Ca2GaNpO6 in P21/c / ML-r2SCAN / mean electron mass: 12.3 electron masses
CuZn (110) in contact with CaTiO<sub>3</sub> (100) (orthorhombic perovskite type) / ML-r2SCAN+rVV10 with HSE06 band edges / electron barrier: 0.22 eV
Na6Si2O7 in R-3m, at 300 K / ML-r2SCAN / isotopically pure lattice thermal conductivity: 2.41 W/(m K)
melt-quenched amorphous N72Au28 (3.084 g/cm3) / ML-r2SCAN+rVV10 (remark: a learned potential made the glass) / Young's modulus: 219 GPa
Rb<sub>6</sub>MgSBr<sub>4</sub>O<sub>4</sub> in Pnma, no. 62, neutral vacancy on the S sublattice (V<sub>S</sub>), S-rich growth conditions / ML-r2SCAN / defect formation energy: 5.41 eV
hafnium monoxide in P-6m2, no. 187, neutral vacancy on the O sublattice (V<sub>O</sub>), O-rich growth conditions / ML-r2SCAN / defect formation energy: 6.19 eV
AlPb/a-HfO<sub>2</sub> / ML-r2SCAN (remark: a learned potential made the glass) / unrelaxed work of separation: 1.13 J/m²
Si<sub>29.8</sub>Zn<sub>12.7</sub>B<sub>1.3</sub>O<sub>19.6</sub>N<sub>36.5</sub> glass / ML-r2SCAN+rVV10 (remark: a learned potential made the glass) / formation energy: -1.46 eV/atom
CsRbBi<sub>2</sub>Sb<sub>2</sub>F<sub>14</sub> in P-1, no. 2, (10-1) facet, from the bulk band edges / ML-HSE06 / ionization potential: 7.32 eV
IrPt/a-HfSiO<sub>4</sub>, with 4.5 interfacial O atoms per nm² / ML-r2SCAN (remark: a learned potential made the glass) / unrelaxed work of separation: 1.06 J/m²
Li<sub>4</sub>Sn<sub>3</sub>As<sub>5</sub>O<sub>16</sub> in Cm, no. 8 / ML-r2SCAN+U+rVV10 / shear modulus: 24.6 GPa
GeAsSbTeSe glass (atomic ratio Ge:As:Sb:Te:Se = 5:28:17:23:27) / ML-HSE06 (remark: a learned potential made the glass) / estimated gap without tail states: 1.63 eV
SbSeS glass (atomic ratio Sb:Se:S = 9:59:32) / ML-r2SCAN+rVV10 (remark: a learned potential made the glass) / formation energy: 0.07 eV/atom
KBaGdMo3O12 in C2 / ML-HSE06, on the structure from r2SCAN+U / electronic permittivity: 3.38
CuAl (001) [C2/m] on top of YScO<sub>3</sub> (001) [Pnma], coincidence cell 2 / ML-r2SCAN+rVV10 (remark: this method failed a lab check) / work of separation: 1.79 J/m²
bilayer LuSBr / ML-r2SCAN+rVV10 (remark: this method failed a lab check) / work of separation: 0.220 J/m²